Within ML-r2SCAN+rVV10 with HSE06 band edges, a film of CsPbCl$_3$(100) (Pm-3m) on Sb$_2$Se$_3$(100) (Pnma), fit 2 is found to have a conduction offset (film less substrate) of 0.79 eV.